## hexagonal Ru (space group No. 194), dilute solid solution of selenium
ML-DFT-r2SCAN results
heat of solution from its element: 1.92 eV